Estimated by a model fitted to DFT

{"formula": "GaN", "sg": "P6₃mc", "case": "interstitial boron (Bᵢ) diffusion, wurtzite, q = -1", "xc": "surrogate HSE06 hybrid DFT", "migration barrier [eV]": 1.94}
{"formula": "TiO₂", "sg": "P4₂/mnm", "case": "interstitial molybdenum (Moᵢ) diffusion, rutile, q = +6", "xc": "estimated HSE06 hybrid DFT", "migration barrier [eV]": 1.26}
{"formula": "Ga₂O₃", "sg": "C2/m", "case": "interstitial arsenic (Asᵢ) diffusion, β-phase, q = -1", "xc": "ML-predicted r2SCAN meta-GGA", "migration barrier [eV]": 0.5}
{"formula": "MoS2", "sg": "P63/mmc", "case": "P migration by the interstitial mechanism, bulk 2H, charge 0", "xc": "ML-estimated r2SCAN meta-GGA", "migration barrier [eV]": 0.86}